Estimates from a network trained on simulations for materials that may not exist (not calculations).

When orthorhombic HfTaFeCoAs2 (space group Pmn21, no. 31) is calculated with ML-r²SCAN, the r2SCAN electronic dielectric constant is 18.6.
When triclinic C6H12N10O3 (space group P-1, no. 2) is calculated with ML-r²SCAN, the ε_inf is 2.79.
We ran ML-r2SCAN+rVV10 and PBEsol+U on orthorhombic AlAsS3 (space group Cmc21, no. 36) and found that its ε_inf is 9.4.
We ran ML-r²SCAN on NaAlP2S6 (space group Fdd2) and found that its r2SCAN electronic dielectric constant is 4.30.
We ran ML-r²SCAN on monoclinic Bi3SbS6 (space group P21/m, no. 11) and found that its r2SCAN electronic dielectric constant is 11.2.
We ran ML-r2SCAN and r2SCAN+rVV10 on triclinic ZnIn2Se3S (space group P1, no. 1) and found that its ε_inf is 6.54.
We ran ML-r²SCAN on Sr6SiO8 (space group Fm-3m) and found that its ε_inf is 3.26.
We ran ML-r²SCAN on Ag2MgScF7 (space group Imm2) and found that its ε_inf is 2.49.
When RbHf2Br9 (space group P2/c) is calculated with ML-r2SCAN and r2SCAN+rVV10, the ε_inf is 3.53.
We ran ML-r²SCAN on rhombohedral ordered SnTe0.5Se0.5 (space group R-3m, no. 166) and found that its r2SCAN electronic dielectric constant is 29.5.
When tetragonal K5(PO4)Te (space group P4/nmm, no. 129) is calculated with ML-HSE, the ε_inf is 2.75.
When Ag2BaCoF7 (space group Imma) is calculated with ML-r2SCAN+U and HSE06, the ε_inf is 2.75.
We ran ML-HSE on triclinic BaZr(PO4)2 (space group P-1, no. 2) and found that its ε_inf is 2.91.
When triclinic FeTe4P4 (space group P1, no. 1) is calculated with ML-r²SCAN, the ε_inf is 16.3.
When orthorhombic Cd2Hg2PSeSI (space group P2221, no. 17) is calculated with ML-r²SCAN, the r2SCAN electronic dielectric constant is 6.91.
We ran ML-HSE on rhombohedral MgBeO2 (space group R-3m, no. 166) and found that its ε_inf is 2.92.